Estimates for ideal, clean interfaces

Compound & Theory & Remark & Work of separation W_sep [J m-2] \\
\hline
SrTe(100) (Fm3̄m) on CuAlSe₂(110) (I4̄2d) & ML-r2SCAN+rVV10 & - & 0.39 \\
VIr₃(111) (Pm3̄m) on LuIr₂(111) (Fd3̄m) & ML-r2SCAN+rVV10 & - & 5.03 \\
K₃OI(110) (Pm3̄m) on B₆P(101̄1) (R3̄m) & ML-r2SCAN+rVV10 & - & 0.43 \\
film of TiAl(101) on CaMoO₄(112) & ML-r2SCAN+rVV10 & this method failed a lab check: a work of adhesion's change between two substrates & 1.75 \\
Ba₂HfS₄(110) (I4/mmm) on CaZn₂P₂(0001) (P3̄m1) & ML-r2SCAN+rVV10 & - & 0.46 \\
Fm-3m TaN(100) on I4/mcm Co2B(101) & ML-r2SCAN+rVV10 & - & 3.36 \\
YGe(010) (Cmcm) on GeO₂(100) (P4₂/mnm) & ML-r2SCAN+rVV10 & this method failed a lab check: work of separation & 2.45 \\
Ca(001) on B-ended MgB2(0001) (aluminium diboride structure) & ML-r2SCAN+rVV10 & this method has passed no lab check, and failed one on pairs that react & 3.44 \\
Ti₅Al₂C₃(0001) (R3̄m) on LaMg₃(110) (Fm3̄m) & ML-r2SCAN+rVV10 & - & 2.59 \\
Pnma Pt2Ge3(001) on Immm Nb3B4(001) & ML-r2SCAN+rVV10 & - & 3.62 \\
Pm-3m ErMg(111) on P63mc PbI2(0001) & ML-r2SCAN+rVV10 & this method failed a lab check: work of separation & 1.48 \\
Fe(100) (Im3̄m) on Bi₂TeO₅(100) (Aem2) & ML-r2SCAN+rVV10 & this method failed a lab check: work of separation & 1.52 \\
ZrTe₂(0001) (P3̄m1) on LaZn₅(112̄1) (P6/mmm) & ML-r2SCAN+rVV10 & - & 0.95 \\
film of Zr(0001) on SnO₂(110) & ML-r2SCAN+rVV10 & this method failed a lab check: a work of adhesion's change between two substrates & 4.62 \\
Pmmm KAuO2(001) on I4/mmm Sr2ZnN2(001) & ML-r2SCAN+rVV10 & - & 0.2 \\
LaTe(100) (Fm3̄m) on Ca₃PN(100) (Pm3̄m) & ML-r2SCAN+rVV10 & this method failed a lab check: work of separation & 1.36 \\
P63/mmc MoSe2(0001) on P-4m2 AlGaAs2(001) [zincblende (100)] & ML-r2SCAN+rVV10 & - & 0.31 \\
Fd-3m ScNi2(100) on Fm-3m LaSb(100) & ML-r2SCAN+rVV10 & - & 2.33 \\
V₂AlC(0001) (P6₃/mmc) on BaZnF₄(110) (Cmc2₁) & ML-r2SCAN+rVV10 & this method failed a lab check: work of separation & 1.67 \\
Pnma SnS(100) on Fm-3m Na2O(111) & ML-r2SCAN+rVV10 & - & 0.3 \\
TiB₂(101̄2) (P6/mmm) on LaSF(101) (P4/nmm) & ML-r2SCAN+rVV10 & this method failed a lab check: work of separation & 1.55 \\
P213 CoSi(110) on P42/nmc HfO2(100) & ML-r2SCAN+rVV10 & this method failed a lab check: work of separation & 1.42 \\
Pnma Ir3Si4(100) on Pnma Mg2SiO4(101) & ML-r2SCAN+rVV10 & this method failed a lab check: work of separation & 1.73 \\
YIr₂(100) (Fd3̄m) on Ba₃GeO(010) (Pnma) & ML-r2SCAN+rVV10 & this method failed a lab check: work of separation & 1.56 \\